{"formula": "Ba₃Ta₁₀Nb₅Zn₃Ni₆", "sg": "C2/m", "xc": "ML-r²SCAN", "intraband plasma frequency [eV]": 2.35}
{"formula": "LuNi2", "sg": "Fd-3m", "xc": "ML-r²SCAN", "intraband plasma frequency [eV]": 3.35}
{"formula": "Sr₃Ni₂Sn₄", "sg": "C2/m", "xc": "ML-r²SCAN", "intraband plasma frequency [eV]": 2.99}
{"formula": "Ni₃CrS₄", "sg": "P4̄3m", "xc": "ML-r²SCAN", "intraband plasma frequency [eV]": 1.65}